Surrogate-model predictions

Task: estimate the ML-predicted r2SCAN+rVV10 result for P-6m2 WC(10-10) on R-3m RbSmSe2(10-14) (remark: this method failed a lab check: work of separation).
Answer: work of interfacial separation 0.9 J/m²

Q: What does ML-predicted r2SCAN+rVV10 give for CoSn2(110) on a Pb(100) substrate?
A: The work of interfacial separation is 1.24 J/m².

Task: estimate the ML-predicted r2SCAN+rVV10 result for VH2(110) on a CeO2(111) substrate (remark: this method failed a lab check: work of separation).
Answer: work of interfacial separation 1.96 J/m²

Q: What does ML-predicted r2SCAN+rVV10 give for Fm-3m PtSn2(110) on Fm-3m Cu(111)?
A: The work of interfacial separation is 2.13 J/m².

Q: What does ML-predicted r2SCAN+rVV10 give for antifluorite-structured Na2O(111) with a Bi(0001) overlayer (remark: this method failed a lab check: a work of adhesion's change between two substrates)?
A: The work of separation (WoS) is 0.32 J/m².

Task: estimate the ML-predicted r2SCAN+rVV10 result for Ir2Si(100) on a rhombohedral BaTiO3(11-20) substrate (remark: this method failed a lab check: work of separation).
Answer: work of interfacial separation 1.37 J/m²

Task: estimate the ML-predicted r2SCAN+rVV10 result for Im-3m Na(110) on Fd-3m YRh2(100).
Answer: work of interfacial separation 1.38 J/m²

Q: What does ML-predicted r2SCAN+rVV10 give for ErMg(110) on a ThNi2(10-11) substrate?
A: The work of interfacial separation is 2.61 J/m².

Q: What does ML-predicted r2SCAN+rVV10 give for Pm-3m TiTc(100) on Im-3m V(111)?
A: The work of interfacial separation is 6.64 J/m².

Task: estimate the ML-predicted r2SCAN+rVV10 result for Ag(111) on a fcc Co(100) substrate.
Answer: work of interfacial separation 2.88 J/m²

Task: estimate the ML-predicted r2SCAN+rVV10 result for molybdenum disilicide-structured MoSi2(101) with a Ti(0001) overlayer (remark: this method has passed no lab check, and failed one on pairs that react).
Answer: work of separation (WoS) 4.53 J/m²

Task: estimate the ML-predicted r2SCAN+rVV10 result for Fm-3m Pd(110) on Pbam Ru5Si3(110).
Answer: work of interfacial separation 4.61 J/m²

Task: estimate the ML-predicted r2SCAN+rVV10 result for litharge-structured SnO(001) with a Ga(010) overlayer (remark: this method failed a lab check: a work of adhesion's change between two substrates).
Answer: work of separation (WoS) 0.4 J/m²

Q: What does ML-predicted r2SCAN+rVV10 give for F-43m InP(100) on Pnnm CaCl2(010)?
A: The work of interfacial separation is 0.4 J/m².

Q: What does ML-predicted r2SCAN+rVV10 give for Fm-3m TaN(100) on I41/amd YPO4(110) (remark: this method failed a lab check: work of separation)?
A: The work of interfacial separation is 1.06 J/m².

Q: What does ML-predicted r2SCAN+rVV10 give for P4/nmm InBi(001) on P-3m1 PdTe2(0001)?
A: The work of interfacial separation is 0.47 J/m².